Estimates, from a fitted model

# ML-estimated volume modulus [GPa]; ML-estimated energy of formation [eV/atom]; ML-estimated thermal conductivity [W/(cm K)]; ML-estimated mean atomic volume [Å³]
Ti2BS = 164 -1.25 0.31 13.09
Cr6MoSe3O14 = 100 -1.84 0.034 12.55
CeTlNi = 74 -0.43 0.023 21.6
Cu4SbVO = 109 -0.45 0.020 13.71
TaPRh2 = 245 -0.79 0.08 13.86
samarium strontium chromium oxide Sm2SrCr2O7 = 167 -3.18 0.027 12.14
holmium cobalt selenide HoCo6Se8 = 86 -0.60 0.017 17.73
Zr0.3Ti0.7 = 97 -0.03 0.16 19.35